At the ML-RPBE level, the (0001) face of W2CrFe3 [P6_3/mmc] shows an E_ads of CO (RPBE) of -2.0 eV.

At the ML-r²SCAN+rVV10 level, U and Pb on each other's sites in Pb2CuUS5 [Cmc21] (charge: 0) shows a formation energy of a close antisite pair of 0.6 eV.

According to ML-r²SCAN, the (10-12) surface of La5Pt3 [P63/mcm] has an E_vac − E_F of 2.8 eV.

At the ML-r²SCAN+rVV10 level, fcc Cu(100)/zircon-type TaBO4(100) (remark: this method failed a lab check) shows a separation work of 1.1 J m⁻².

At the ML-HSE06 with spin–orbit coupling level, the Zn0.25Mg0.75S0.4375Te0.5625/CdSe0.625S0.375 interface, coherently strained to (110)-oriented CdTe (remark: this method failed a lab check) shows a conduction-band edge of the second layer above that of the first layer of -1.0 eV.

At the ML-r²SCAN level, Hf3Al2SiNi6 [P2/m] shows a bulk elastic modulus of 175 GPa.

According to ML-r²SCAN, K2BaPa2O7 [I4/mmm] has an ion-clamped dielectric constant of 3.6.

According to ML-r²SCAN+rVV10, Li3CuO2F2 [P-3m1] has a m_h of 3.2 m₀.